Surrogate-model predictions

Fm-3m AcH2(111) on Fm-3m TiC(100) by ML-r²SCAN+rVV10 => work of separation 1.63 J/m²
YCu5(10-10) (P6/mmm)/TbHg(100) (Pm-3m) interface by ML-r²SCAN+rVV10 => work of separation 2.69 J/m²
HoTl(111) (Pm-3m)/MoSi2(001) (I4/mmm) interface by ML-r²SCAN+rVV10 => work of separation 2.65 J/m²
HfSi(001) (Pnma)/Cu2ZnGeSe4(101) (I-42m) interface by ML-r²SCAN+rVV10 (remark: this method failed a lab check: work of separation) => work of separation 1.69 J/m²
Be(0001)/B-terminated ZrB2(0001) (aluminium diboride type) by ML-r²SCAN+rVV10 (remark: this method has passed no lab check, and failed one on pairs that react) => work of separation 3.97 J/m²
V(110) (Im-3m)/SrNiF6(10-10) (R-3m) interface by ML-r²SCAN+rVV10 (remark: this method failed a lab check: work of separation) => work of separation 5.08 J/m²
Ca(111) (Fm-3m)/LaNbO4(110) (C2/c) interface by ML-r²SCAN+rVV10 (remark: this method failed a lab check: work of separation) => work of separation 1.01 J/m²
PbTiO3(100) (P4mm)/InGaP2(001) (P-4m2) [zincblende (100)] interface by ML-r²SCAN+rVV10 => work of separation 1.31 J/m²
Tl(0001) (P6_3/mmc)/Au(100) (Fm-3m) interface by ML-r²SCAN+rVV10 => work of separation 1.77 J/m²
Fm-3m HfN(100) on Fm-3m SnF3(100) by ML-r²SCAN+rVV10 (remark: this method failed a lab check: work of separation) => work of separation 1.49 J/m²
TaIr3(100) (Pm-3m)/CoSi2(111) (Fm-3m) interface by ML-r²SCAN+rVV10 => work of separation 4.67 J/m²
ZnO(10-10) (P6_3mc)/NaH(100) (Fm-3m) interface by ML-r²SCAN+rVV10 => work of separation 1.09 J/m²